## GaP(111)B/SrTiO$_3$(110) heterostructure
ML-r2SCAN+rVV10 with HSE06 band edges results
hole barrier from GaP into SrTiO$_3$: 2.7 eV